Values estimated by a neural network for materials that may not exist.

Calculations on P-6c2 BaTiSi3O9(11-20) on R-3m SnSb2Te4(0001) with ML-r²SCAN+rVV10 (remark: this method failed a lab check) yield a work of separation (WoS) of 0.18 J/m².

With ML-r²SCAN+rVV10, we obtain for TaRuSb (110) deposited on ScAuSn (110) (remark: this method failed a lab check) a work of separation (WoS) of 3.22 J/m².

With ML-r²SCAN+rVV10, we obtain for Al (111) deposited on In₂S₃ (001) (remark: this method failed a lab check) a work of separation (WoS) of 0.81 J/m².

With ML-r²SCAN+rVV10, we obtain for SrBi₂O₄ (100) deposited on InTaO₄ (010) (remark: this method failed a lab check) a work of separation (WoS) of 0.65 J/m².

Calculations on NbGa₃ (101) deposited on SiB₃ (010) with ML-r²SCAN+rVV10 (remark: this method failed a lab check) yield a work of separation (WoS) of 2.82 J/m².

Calculations on Rh (100) deposited on HgCdTe₂ (001) [zincblende (100)] with ML-r²SCAN+rVV10 (remark: this method failed a lab check) yield a work of separation (WoS) of 2.27 J/m².

With ML-r²SCAN+rVV10, we obtain for Hf (0001) deposited on Ti₂AlN (0001) (remark: this method failed a lab check) a work of separation (WoS) of 4.51 J/m².

With ML-r²SCAN+rVV10, we obtain for ZnAs₂ (100) deposited on TlInSe₂ (211) (remark: this method failed a lab check) a work of separation (WoS) of 0.50 J/m².

Calculations on Pnma Sb2Se3(100) on I-42m Ag2CdSiTe4(001) with ML-r²SCAN+rVV10 (remark: this method failed a lab check) yield a work of separation (WoS) of 0.27 J/m².

With ML-r²SCAN+rVV10, we obtain for TbHg (110) deposited on TiSi (210), coincidence cell 3 (remark: this method failed a lab check) a work of separation (WoS) of 2.26 J/m².

Calculations on Mo (110) deposited on MnF₂ (100) with ML-r²SCAN+rVV10 (remark: this method failed a lab check) yield a work of separation (WoS) of 1.36 J/m².

Calculations on I41/amd YSi2(001) on R3m CsGeI3(11-20) with ML-r²SCAN+rVV10 (remark: this method failed a lab check) yield a work of separation (WoS) of 0.31 J/m².

Calculations on P63/mmc PtSb(10-10) on Cmcm BaZnOS(110) with ML-r²SCAN+rVV10 (remark: this method failed a lab check) yield a work of separation (WoS) of 0.96 J/m².

With ML-r²SCAN+rVV10, we obtain for NiSi₂ (111) deposited on Ba₃SnO (100), coincidence cell 4 (remark: this method failed a lab check) a work of separation (WoS) of 1.60 J/m².

With ML-r²SCAN+rVV10, we obtain for PtSb (101̄1) deposited on Sc₂C (101̄0), coincidence cell 3 (remark: this method failed a lab check) a work of separation (WoS) of 3.25 J/m².

Calculations on Na (110) deposited on MgF₂ (101) with ML-r²SCAN+rVV10 (remark: this method failed a lab check) yield a work of separation (WoS) of 0.37 J/m².